{"formula": "PtO2(010)/SiGe(110) heterojunction", "xc": "ML-r2SCAN+rVV10 with HSE06 band edges", "VBM of PtO2 relative to SiGe [eV]": -1.1}
{"formula": "P-62m CaAgP(10-10) on P63/mmc MoTe2(0001), fit 2", "xc": "ML-r2SCAN+rVV10 with HSE06 band edges", "VBM of CaAgP relative to MoTe2 [eV]": 1.2}
{"formula": "VS4(11-1)/SrO(100) heterojunction", "xc": "ML-r2SCAN+rVV10 with HSE06 band edges", "VBM of VS4 relative to SrO [eV]": -0.1}
{"formula": "MgO(100)/NaMgF3(001) heterojunction", "xc": "ML-r2SCAN+rVV10 with HSE06 band edges", "VBM of MgO relative to NaMgF3 [eV]": 3.7}